# Properties predicted by machine learning for known or invented materials

When N vacancy in Ca3B2N4 (Immm) is calculated with ML-r²SCAN with HSE06 band edges (remark: further charges may be stable), the transition level ε(+1/0) measured from the VBM is 2.6 eV.
When Cd3MnTe4 (Pmn21, no. 31) is calculated with ML-r²SCAN+U, the shear modulus of elasticity is 13 GPa.